At the ML-DFT-r2SCAN level, the Ra₃Nb₄O₁₃(111̄) surface (C2/c) shows a surface formation energy of 0.51 J/m².

At the ML-DFT-r2SCAN level, amorphous tantalum-silicon (31 at.% Ta and 69 at.% Si, mass density 2.604 g cm⁻³) (remark: a learned potential made the glass) shows an ε_s of 19.6.

At the ML-r²SCAN+rVV10 level, two-layer GeTeS (remark: this method failed a lab check) shows a work of separation of 0.265 J/m².

At the ML-DFT-HSE06 level, Li3BP2O8 (C2/c) (remark: without LO-TO splitting) shows a highest Γ-point phonon frequency of 1278 cm-1.

According to ML-DFT-HSE06, amorphous germanium-antimony-tellurium-sulfur (15 at.% Ge, 12 at.% Sb, 65 at.% Te and 8 at.% S) (remark: a learned potential made the glass) has an estimated band gap excluding tail states of 1.30 eV.

At the ML-r²SCAN+rVV10 level, a-K-Ca-O (cation ratio K:Ca = 55:45) (remark: a learned potential made the glass) shows a mass per unit volume of 2.91 g/cm³.

According to ML-r²SCAN+rVV10 with HSE06 band edges, Co(0001) on MgTiO3(10−14) (ilmenite structure) has a barrier height Φ_Bn of 1.20 eV.

According to ML-HSE06 with spin–orbit coupling, the InGaAs (In content 62.5%)/InAs interface, (001) orientation, at the in-plane lattice constant of InP (remark: this method failed a lab check) has a conduction band offset E_c(second layer) − E_c(first layer) of -0.10 eV.